glassy Ti0.62Pb0.26Ta0.12O1.8 by ML-r2SCAN+rVV10 (remark: a learned potential made the glass) -> mass density 5.93 g/cm^3